# Values estimated by a neural network for possibly hypothetical materials (not first-principles results)

* RuAl(110) on LiTaO3(10−10) (lithium niobate structure): ML-r²SCAN+rVV10 (remark: this method failed a lab check) interface separation energy 1.33 J m-2
* LaIn4Hf2 (space group Cmmm), (131) face: ML-r2SCAN work function 3.96 eV
* AcMgPbI (space group R-3m), (0001) face: ML-r²SCAN+rVV10 IP 4.27 eV
* Ta4CoC2P (space group P-6m2): ML-r2SCAN predicted energy band gap 0.00 eV